ML estimates (not simulated directly)

crystal; space group; case; method; remark; result
monoclinic Ni3Sn4 (001) on top of orthorhombic ZrSi2 (021); -; -; ML-r2SCAN+rVV10; this method failed a lab check; work of separation 2.18 J/m2
orthorhombic Ba3MgGe2; Ibam, #72; at T = 300 K; ML-DFT (r2SCAN); -; monoisotopic lattice thermal conductivity 0.98 W/mK
amorphous germanium-hydrogen (57 at.% Ge and 43 at.% H, density 2.102 g/cm³); -; -; ML-DFT (r2SCAN); a learned potential made the glass; DC dielectric constant 15.4
RhPd; P213; (221) surface; ML-DFT (r2SCAN); -; surface energy γ 1.95 J/m2
rhombohedral scandium carbodiimide; R-3c, #167; -; ML-DFT (r2SCAN); -; hole effective mass 2.38 m0
triclinic C13H16Ir4O7; P-1, #2; -; ML-r2SCAN+rVV10; -; formation energy -0.34 eV/atom
triclinic LiBi3Y3Al3S14; P1, #1; (11-1) facet; ML-r2SCAN+rVV10; -; surface energy γ 0.61 J/m2
ZrSiSe–monolayer MoTe2 interface; -; -; ML-r2SCAN+rVV10 with HSE06 band edges; this method failed a lab check; n-type Schottky barrier height 1.16 eV
SrHfO3/YLuO3 heterostructure, coherently strained to (001)-oriented SrZr0.75Sn0.25O3; -; -; an ML model of a dielectric-dependent hybrid + SOC; this method failed a lab check; conduction band discontinuity ΔE_c (positive if higher in YLuO3) 0.80 eV
TaN (11−20) (ε-TaN type) with a W (110) overlayer; -; -; ML-r2SCAN+rVV10; this method failed a lab check; work of separation 3.65 J/m2
cubic silver; Fm-3m, #225; dilute limit of Ga doping; ML-DFT (r2SCAN); -; solution energy relative to the elemental solute -0.03 eV
In0.25Ga0.75As0.625Sb0.375/InAs heterostructure, coherently strained to (001)-oriented AlP; -; -; ML-HSE06 + SOC; this method failed a lab check; valence band discontinuity ΔE_v (positive if higher in In0.25Ga0.75As0.625Sb0.375) 0.34 eV
Y5Ag3Rh2Au10; P-4m2; -; ML-DFT (r2SCAN); -; unscreened plasma frequency 3.73 eV
tetragonal Sr3Sc2O6; I4/mmm, #139; O-site S; ML-hybrid DFT (HSE06); further charges may be stable; charge-state transition level (+1/0) referenced to the VBM 0.74 eV
orthorhombic Y4SnSbN; Cmcm, #63; -; ML-DFT (r2SCAN); -; intrinsic resistivity at 300 K 79 micro-ohm cm
triclinic C4H6N4O8; P-1, #2; -; ML-DFT (r2SCAN); without LO-TO splitting; top zone-centre optical mode 3402 cm^-1